However they are worded, all statements below give machine-learned estimates of the named method's results, not calculations or measurements. Some random noise has been added.

System: Ca_Y-Ptᵢ in C-type Y₂O₃; functional: ML-DFT-HSE06; pairing energy (positive means attraction) for neutral pair from neutral constituents: 3.81 eV.
When interstitial Mo neighboring S on the O site in quartz-type germanium(IV) oxide is treated with ML-DFT-HSE06, the binding energy for neutral pair from neutral constituents (isolated defects minus complex) is -0.60 eV.
At the ML-DFT-HSE06 level, the E_bind (neutral pair from neutral constituents, isolated defects minus complex) for Zr on Zn's site next to interstitial F in InGaZnO4 (P2/m, an ordered alloy) is about 4.0 eV.
The entry for the first-neighbour pair formed by one S atom adsorbed on the sheet and C substituting for Mo in 1L-MoTe2 records the ML-DFT-HSE06 defect-pair binding energy (all species neutral, positive for attraction) as about 1.5 eV.
